Properties predicted by machine learning for known or invented materials (not first-principles results)

We ran ML-DFT-r2SCAN on a (001)-oriented surface of indium vanadate (InVO₄) [No. 88] (from the bulk band edges) and found that its ionization energy is 8.0 eV. We ran ML-r2SCAN+rVV10 on a (101)-oriented surface of Sc2 Se4 Sn1 [No. 12] (from the bulk band edges) and found that its ionization energy is 4.7 eV. When the (001) surface of Ba5Sb3F [I4/mcm] (from the bulk band edges) is calculated with ML-DFT-HSE06, the ionization energy is 3.6 eV. We ran ML-DFT-r2SCAN on a (0001)-oriented surface of yttrium fluoroselenide (YSeF) [No. 194] (from the bulk band edges) and found that its ionization energy is 6.0 eV. We ran ML-DFT-r2SCAN on a (110)-oriented surface of Ag2 Ge1 Mn2 S6 [No. 12] (from the bulk band edges) and found that its ionization energy is 5.6 eV. When a (101̄)-oriented surface of H1 O6 Ti2 V1 [No. 14] (from the bulk band edges) is calculated with ML-DFT-HSE06, the ionization energy is 6.4 eV. We ran ML-DFT-r2SCAN on the (01-2) surface of Rb2Y4Mg2PbO11 [P1] (from the bulk band edges) and found that its ionization energy is 5.1 eV. We ran ML-r2SCAN+rVV10 on a (010)-oriented surface of Ag2 Ge1 S2 Te1 [No. 44] (from the bulk band edges) and found that its ionization energy is 5.3 eV.